Surrogate-model predictions

[surrogate HSE06] diamond cubic Si [Fd-3m], C interstitial complexed with the Co interstitial: binding energy E_b for (C(i)-Co(i)) (q = 0) formed from C(i) (q = -1) + Co(i) (q = +1) (isolated defects minus complex) = 1.48 eV
[ML-estimated HSE06] cubic Y2O3 [Ia-3], C on Y's site next to C on Y's site (remark: shallow levels aren't counted): (+2/0) level relative to the valence band maximum = 3.39 eV
[ML-HSE06] alpha-Al2O3 [R-3c], Sn on Al's site next to Sr on Al's site: binding energy E_b for (Sn(Al)-Sr(Al)) (q = -2) formed from Sn(Al) (q = -1) + Sr(Al) (q = -1) (isolated defects minus complex) = -0.09 eV
[ML-estimated HSE06] h-BN, P at the N position complexed with Ta at the B position: binding energy E_b for neutral defects (isolated defects minus complex) = 1.41 eV
[ML-predicted HSE06] 4H-SiC, F interstitial complexed with the Na interstitial: binding energy E_b for E_F = E_v + E_g/2 (isolated defects minus complex) = 0.86 eV
[surrogate HSE06] beta-Si3N4 [P63/m], Sc on Si's site next to Y on Si's site: binding energy E_b for (Sc(Si)-Y(Si)) (q = -1) formed from Sc(Si) (q = -1) + Y(Si) (q = 0) (isolated defects minus complex) = 0.18 eV
[estimated HSE06] beta-Ga2O3 [C2/m], Nb at the Ga position complexed with Si at the Ga position: binding energy E_b for neutral defects (isolated defects minus complex) = 0.01 eV
[ML-estimated HSE06] HfO2 [Pca21], Y on Hf's site next to a vacancy of Hf (remark: shallow levels aren't counted): (−2/−3) level relative to the valence band maximum = 2.01 eV
[ML-estimated r2SCAN] ZrO2 [P42/nmc], Si migration by the interstitial mechanism, tetragonal, charge -2: migration barrier = 1.24 eV
[ML-r2SCAN] monoclinic InGaZnO4 [P2/m], diffusion of interstitial P, ordered crystalline, q=-1: migration barrier = 0.98 eV
[ML-predicted HSE06] α-quartz SiO2, Ge at the Si position complexed with Nb at the Si position (remark: shallow levels aren't counted): (+1/0) level relative to the valence band maximum = 4.47 eV
[estimated HSE06] α-quartz GeO2 [P3121], Ge on O's site next to a vacancy of Ge: binding energy E_b for (Ge(O)-V(Ge)) (q = +2) formed from Ge(O) (q = +2) + V(Ge) (q = 0) (isolated defects minus complex) = 8.97 eV